# Estimates from a network trained on simulations (not first-principles results)

At the ML-r²SCAN+rVV10 level, monoclinic PS3 [P2_1/m] shows a cohesive energy per atom with spin-orbit coupling (SOC) of 3.29 eV/atom.
At the ML-r²SCAN+rVV10 level, monoclinic CoFeTe4 [P2/m] shows a cohesive energy per atom with spin-orbit coupling (SOC) of 3.21 eV/atom.
According to ML-r²SCAN+rVV10, hexagonal Ga6RhSr2 [P-62m] has a cohesive energy per atom with spin-orbit coupling (SOC) of 3.48 eV/atom.
According to ML-r²SCAN+rVV10, hexagonal Cs2CuAuTe2 [P-6m2] has a cohesive energy per atom with spin-orbit coupling (SOC) of 3.07 eV/atom.
At the ML-r²SCAN+rVV10 level, monoclinic InPbAsO4 [P2_1/m] shows a cohesive energy per atom with spin-orbit coupling (SOC) of 4.10 eV/atom.
According to ML-DFT (r2SCAN), rhombohedral Ca3Te2O9 [R-3c] has a cohesive energy per atom with spin-orbit coupling (SOC) of 4.69 eV/atom.
According to ML-r²SCAN+rVV10, HgSrBr4 [P-4m2] has a cohesive energy per atom with spin-orbit coupling (SOC) of 2.77 eV/atom.
At the ML-r²SCAN+rVV10 level, orthorhombic Lu2PoS2 [Immm] shows a cohesive energy per atom with spin-orbit coupling (SOC) of 5.22 eV/atom.
At the ML-r²SCAN+rVV10 level, trigonal Ca3Zn5Cu4Bi2Au4 [P3m1] shows a cohesive energy per atom with spin-orbit coupling (SOC) of 3.10 eV/atom.
According to ML-r²SCAN+rVV10, Al2AgAuSe4 [I-4] has a cohesive energy per atom with spin-orbit coupling (SOC) of 3.73 eV/atom.
At the ML-r²SCAN+rVV10 level, trigonal Tl2SrSnSe4 [P-31m] shows a cohesive energy per atom with spin-orbit coupling (SOC) of 3.31 eV/atom.
According to ML-DFT (r2SCAN), tetragonal Y2W3 [I4/mmm] has a cohesive energy per atom with spin-orbit coupling (SOC) of 6.04 eV/atom.
At the ML-r²SCAN+rVV10 level, rhombohedral Hf2SbTe2 [R-3m] shows a cohesive energy per atom with spin-orbit coupling (SOC) of 4.76 eV/atom.
According to ML-DFT (r2SCAN), CaCu4Zn2Ga [R-3m] has a cohesive energy per atom with spin-orbit coupling (SOC) of 3.03 eV/atom.
At the ML-DFT (r2SCAN) level, cubic Sc3CuAg2Pt2 [Fm-3m] shows a cohesive energy per atom with spin-orbit coupling (SOC) of 4.68 eV/atom.
According to ML-DFT (r2SCAN), orthorhombic Sc6Ga5As5 [Amm2] has a cohesive energy per atom with spin-orbit coupling (SOC) of 4.24 eV/atom.
According to ML-r²SCAN+rVV10, Rb5SICl2 [Immm] has a cohesive energy per atom with spin-orbit coupling (SOC) of 2.97 eV/atom.
At the ML-DFT (r2SCAN) level, orthorhombic Dy3Ga4 [Immm] shows a cohesive energy per atom with spin-orbit coupling (SOC) of 4.07 eV/atom.
At the ML-DFT (r2SCAN) level, NbWMoIr [F-43m] shows a cohesive energy per atom with spin-orbit coupling (SOC) of 6.72 eV/atom.
According to ML-DFT (r2SCAN), trigonal Gd2PH2Br [P-3m1] has a cohesive energy per atom with spin-orbit coupling (SOC) of 4.20 eV/atom.
According to ML-DFT (r2SCAN), MgZrSb2 [R-3m] has a cohesive energy per atom with spin-orbit coupling (SOC) of 3.66 eV/atom.
According to ML-DFT (r2SCAN), monoclinic Sc2Mn3VCr4W2 [C2] has a cohesive energy per atom with spin-orbit coupling (SOC) of 4.23 eV/atom.
According to ML-DFT (r2SCAN), monoclinic Ni2SbSn [P2_1/m] has a cohesive energy per atom with spin-orbit coupling (SOC) of 3.86 eV/atom.
According to ML-r²SCAN+rVV10, rhombohedral ZrPd4PtSe12 [R3] has a cohesive energy per atom with spin-orbit coupling (SOC) of 3.86 eV/atom.
According to ML-DFT (r2SCAN), orthorhombic NiTiCu [Imm2] has a cohesive energy per atom with spin-orbit coupling (SOC) of 4.69 eV/atom.
According to ML-DFT (r2SCAN), orthorhombic Y2Ni4Al3 [Cmce] has a cohesive energy per atom with spin-orbit coupling (SOC) of 4.71 eV/atom.
According to ML-DFT (r2SCAN), MgYGe6 [P4/mmm] has a cohesive energy per atom with spin-orbit coupling (SOC) of 3.62 eV/atom.
According to ML-r²SCAN+rVV10, rhombohedral Ca2Te3 [R-3] has a cohesive energy per atom with spin-orbit coupling (SOC) of 3.66 eV/atom.
At the ML-DFT (r2SCAN) level, Hf3MnPt12 [P4/mmm] shows a cohesive energy per atom with spin-orbit coupling (SOC) of 6.19 eV/atom.
According to ML-DFT (r2SCAN), monoclinic Nb4ZnTe6W3Au3 [P2] has a cohesive energy per atom with spin-orbit coupling (SOC) of 4.55 eV/atom.
At the ML-DFT (r2SCAN) level, cubic Ba4KTa3O12 [Im-3m] shows a cohesive energy per atom with spin-orbit coupling (SOC) of 6.47 eV/atom.
According to ML-r²SCAN+rVV10, BaCrAs [P4/nmm] has a cohesive energy per atom with spin-orbit coupling (SOC) of 3.79 eV/atom.